(0001)-oriented CuNi2PdTe6 surface in P-31m, no. 162
functional: ML-RPBE
RPBE adsorption energy of CH3: 1.15 eV

Ir3B in P6322, (0001) surface
functional: an ML model of the study of adsorption in HSE06+D4 (starting from r²SCAN's structures)
hydrogen adsorption energy E_ads at the HSE06-D4 level: -0.83 eV

(012)-oriented Ni3CuSi4 surface in P21/m, no. 11
functional: ML-r²SCAN
adsorption energy E_ads of S at the r2SCAN level: -1.38 eV

(113)-oriented Sc7Ni15Ge7BiB surface in P4/mmm, no. 123
functional: ML-RPBE
O adsorption energy (RPBE): -1.63 eV

(131)-oriented Y3RhAs3 surface in Cmmm, no. 65
functional: ML-RPBE
N adsorption energy (RPBE): -0.30 eV

PdAg2Zn4 in P2/m, (001) surface
functional: ML-RPBE
N adsorption energy (RPBE): 1.47 eV

Pd2CuGa in I4/mmm, (112) surface
functional: ML-r²SCAN
E_ads of CO (r2SCAN): -1.21 eV

(110)-oriented Dy2Pd9Ga3 surface in Cmcm, no. 63
functional: ML-RPBE
O adsorption energy (RPBE): -0.14 eV

HfGe2 (hafnium digermanide) in P6222, no. 180, (11-21)-oriented surface
functional: ML-RPBE
RPBE adsorption energy of CO: -1.24 eV

(102)-oriented CrTiO5 surface in Pnma, no. 62
functional: ML-RPBE
H adsorption energy (RPBE): -0.93 eV

(201)-oriented Ti3B2 surface in P4/mbm, no. 127
functional: an ML model of the study of adsorption in HSE06+D4 (starting from r²SCAN's structures)
oxygen adsorption energy E_ads at the HSE06-D4 level: -3.35 eV

(001)-oriented Ac5S7 surface in C2/m, no. 12
functional: ML-RPBE
H adsorption energy (RPBE): -0.23 eV

(100)-oriented Ru3ZnAl5 surface in Fdd2, no. 43
functional: an ML model of the study of adsorption in HSE06+D4 (starting from r²SCAN's structures)
oxygen adsorption energy E_ads at the HSE06-D4 level: -1.04 eV

(11-1)-oriented Mg4CdSe5 surface in Cc, no. 9
functional: ML-RPBE
H adsorption energy (RPBE): 1.75 eV

(0001)-oriented CaIrTeO6 surface in P-31c, no. 163
functional: an ML model of the study of adsorption in HSE06 (starting from r²SCAN's structures)
adsorption energy E_ads of H at the HSE06 level: -1.12 eV

(100)-oriented SrLaCuS3 surface in Pnma, no. 62
functional: an ML model of the study of adsorption in HSE06 (starting from r²SCAN's structures)
E_ads of CO (HSE06): -0.50 eV

GeSi2P4 in P-3m1, (0001) surface
functional: ML-RPBE
C adsorption energy (RPBE): 4.52 eV

MgZnS2 in P-4m2, (112) surface
functional: an ML model of the study of adsorption in HSE06 (starting from r²SCAN's structures)
E_ads of CO (HSE06): -0.42 eV

RhCu2Ag in P-43m, (331) surface
functional: ML-RPBE
RPBE adsorption energy of CO: -1.82 eV

LaTi5CdBi2Sb4 in I4/mcm, (332) surface
functional: ML-r²SCAN
E_ads of CO (r2SCAN): -2.18 eV

(112)-oriented LaMg6Cu6 surface in Immm, no. 71
functional: ML-RPBE
RPBE adsorption energy of CO: -1.05 eV

YRuRhGe2 in I-4m2, (114) surface
functional: an ML model of the study of adsorption in HSE06+D4 (starting from r²SCAN's structures)
energy of adsorption of CO from the D4-corrected HSE06 hybrid functional: -2.36 eV

ZnTe (zinc telluride), (110)-oriented surface
functional: ML-RPBE
H adsorption energy (RPBE): 1.62 eV

Ta7Mo in Im-3m, (110) surface
functional: ML-r²SCAN
E_ads of CO (r2SCAN): -2.97 eV